Estimated by a model fitted to DFT

I4/mcm Zr2Ni (101) on a Fm-3m ThGe (100) substrate | ML-r2SCAN+rVV10 | work of separation 2.43 J/m²
Sc(0001) on ReB2(11−20) (rhenium diboride structure) | ML-r2SCAN+rVV10 (remark: this method has passed no lab check, and failed one on pairs that react) | work of separation 4.7 J/m²
Fm-3m Ir(100) on Fm-3m KH(110) | ML-r2SCAN+rVV10 (remark: this method failed a lab check: work of separation) | work of separation 1.81 J/m²
Pm-3n W (111) on a Cmce Ga (111) substrate | ML-r2SCAN+rVV10 | work of separation 4.21 J/m²
Fm-3m InTe(110) on R3m CsGeI3(11-20) | ML-r2SCAN+rVV10 (remark: this method failed a lab check: work of separation) | work of separation 0.3 J/m²
Cmcm YSi (010) on a P6222 NbGe2 (0001) substrate | ML-r2SCAN+rVV10 | work of separation 2.52 J/m²
Cmcm HfTe5 (010) on a P63/mmc InSe (0001) substrate | ML-r2SCAN+rVV10 (remark: this method failed a lab check: work of separation) | work of separation 0.2 J/m²
R3c BiFeO3 (11-20) on a P-43m Cu3TaS4 (110) substrate | ML-r2SCAN+rVV10 | work of separation 1.01 J/m²
R-3m Sb (0001) on an Im-3m Mo (110) substrate | ML-r2SCAN+rVV10 | work of separation 1.94 J/m²
P42/n Zr3Si (100) on a Fm-3m Th (100) substrate | ML-r2SCAN+rVV10 | work of separation 2.65 J/m²
P4/mbm Ta3B2 (100) on a Cmcm TiSi2 (001) substrate | ML-r2SCAN+rVV10 | work of separation 3.68 J/m²
Fm-3m NiSi2 (111) on a Fm-3m Co2FeSi (111) substrate | ML-r2SCAN+rVV10 | work of separation 4.68 J/m²